Estimates for ideal, clean interfaces

When MnF$_2$(101) on top of ZrSe$_2$(0001) is calculated with surrogate r²SCAN+rVV10, the work of separation is 0.3 J/m².